Crystal  Symmetry  System  Theory  Lattice thermal conductivity in 100 nm grains [W/(m K)]
HoMoO4Br  C2/m  at 300 K  ML-r2SCAN  1.25